Estimated by a model fitted to DFT

crystal  space group  system  method  remark  result
wurtzite ZnO  P63mc  P occupying one Zn site as a nearest neighbour of a vacant O site  surrogate HSE06  shallow levels aren't counted  +5/+3 thermodynamic level below the CBM 1.92 eV
CaF2  Fm-3m  nearest-neighbour pair of Ni on the Ca sublattice and C on the F sublattice  estimated HSE06  shallow levels aren't counted  E_C − ε(+1/0) 4.5 eV
zinc-blende GaP  -  C on the Ga site next to a Cl atom occupying a P site  ML-HSE06  shallow levels aren't counted  transition level below conduction band (0/-1) 0.32 eV
4H-SiC  -  Co on Si's site next to F on C's site  ML-predicted HSE06  shallow levels aren't counted  0/-1 transition level relative to the CBM (downward) 0.94 eV
zinc-blende GaAs  F-43m  nearest-neighbor pair of interstitial Mn and Ga substituting for As  estimated HSE06  shallow levels aren't counted  transition level below conduction band (0/-1) 0.41 eV
alpha-quartz SiO2  -  one F atom in an interstitial position and an interstitial Na atom on neighbouring sites  estimated HSE06  shallow levels aren't counted  0/-2 transition level relative to the CBM (downward) 0.26 eV
monoclinic HfO2  -  Cu interstitial paired with a H atom at an interstitial site  ML-estimated HSE06  shallow levels aren't counted  depth of the +2/0 level below the CBM 2.05 eV
wurtzite GaN  P63mc  W at a site normally held by Ga next to substitutional Mn on the Ga site  ML-predicted HSE06  shallow levels aren't counted  transition level below conduction band (+3/+2) 2.7 eV